Estimated by a model fitted to DFT

TiSe2(0001) on Ti3AlC2(0001)
functional: ML-predicted r²SCAN+rVV10
work of separation (WoS): 2.89 J/m^2

AgScO2(0001) on B6O(01-12)
functional: ML-predicted r²SCAN+rVV10
work of separation (WoS): 1.72 J/m^2

Cu3Au(111) on NiSi(011) (MnP structure)
functional: ML-predicted r²SCAN+rVV10
remark: this method has passed no lab check, and failed one on pairs that react
interfacial cleavage energy: 2.8 J/m^2

Co2AlSi2(01-11) on Ru5Si3(110)
functional: ML-predicted r²SCAN+rVV10
work of separation (WoS): 4.55 J/m^2

Au(100) on HoTe(100)
functional: ML-predicted r²SCAN+rVV10
work of separation (WoS): 1.85 J/m^2

Ni3C(10-14) on RbGeI3(110)
functional: ML-predicted r²SCAN+rVV10
remark: this method failed a lab check: work of separation
work of separation (WoS): 1.71 J/m^2

Ag(001) on YB2(10−11) (aluminium diboride structure)
functional: ML-predicted r²SCAN+rVV10
remark: this method has passed no lab check, and failed one on pairs that react
interfacial cleavage energy: 2.03 J/m^2

Pt2Si(100) on Nb3B4(001)
functional: ML-predicted r²SCAN+rVV10
work of separation (WoS): 3.91 J/m^2

Ti3Ge(101) on Mo5Ge3(101)
functional: ML-predicted r²SCAN+rVV10
work of separation (WoS): 4.18 J/m^2

Sr2B2O5(100) on NdPO4(010)
functional: ML-predicted r²SCAN+rVV10
work of separation (WoS): 0.79 J/m^2

PrHg(100) on TiAl3(101)
functional: ML-predicted r²SCAN+rVV10
work of separation (WoS): 2.77 J/m^2

NiAs(10-10) on PtS(101)
functional: ML-predicted r²SCAN+rVV10
remark: this method failed a lab check: work of separation
work of separation (WoS): 1.2 J/m^2

NdS(100) on TaS2(0001)
functional: ML-predicted r²SCAN+rVV10
work of separation (WoS): 1.63 J/m^2

TiAl(101) on Ba5Ta4O15(0001)
functional: ML-predicted r²SCAN+rVV10
remark: this method failed a lab check: work of separation
work of separation (WoS): 1.09 J/m^2

P63/mmc Zr(10-10) on Pnma Ru2Si(010)
functional: ML-predicted r²SCAN+rVV10
work of separation (WoS): 4.57 J/m^2

PdTe(10-10) on MnPt(001)
functional: ML-predicted r²SCAN+rVV10
work of separation (WoS): 2.3 J/m^2